A fitted model's guesses for real and hypothetical materials:

formula & symmetry & functional & long-wavelength limit of the optical refractive index n_∞ \\
\hline
cesium aluminum sulfate (CsAl(SO4)2) & P-3m1 & ML-r2SCAN shifted to the HSE06 gap & 1.538 \\
CsK3BeBi2 & P63/mmc & ML-r2SCAN+rVV10 shifted to the HSE06 gap & 2.51 \\
AgTl2Al3F12 & R-3m & ML-r2SCAN shifted to the HSE06 gap & 1.544 \\
KBiCa2Br8 & P-1 & ML-r2SCAN+rVV10 shifted to the HSE06 gap & 1.91 \\
LaCuO2 & R-3m & ML-r2SCAN+U shifted to the HSE06 gap & 2.02 \\
LiRhCl4 & P2/m & ML-r2SCAN+rVV10 shifted to the HSE06 gap & 2.11 \\
Sr3FeMoO7 & I4mm & ML-r2SCAN+U shifted to the HSE06 gap & 2.22 \\
Eu5(CO3)3Cl & C2221 & ML-r2SCAN shifted to the HSE06 gap & 1.91 \\